{"formula": "Ba6Sc2Zn2Cu6Ni3", "sg": "Cmcm", "xc": "ML-r2SCAN", "reflectance (550 nm) [%]": 53}
{"formula": "C3 Gd1 Na3 O9", "sg": "Ama2, No. 40", "case": "evaluated at temperature T = 300 K", "xc": "ML-r2SCAN", "median lifetime (heat carriers) [ps]": 2.7}
{"formula": "Hf1 P2 S7", "sg": "Fddd, No. 70", "case": "(101) facet", "xc": "ML-r2SCAN+rVV10", "filled surface states above valence top [eV]": 0.22}
{"formula": "Ba2 K2 Sb2 Te2 Zr1", "sg": "P21/c, No. 14", "xc": "ML-r2SCAN shifted to the HSE06 gap", "efficiency of an ideal solar cell 0.5 μm thick by direct absorption [%]": 26}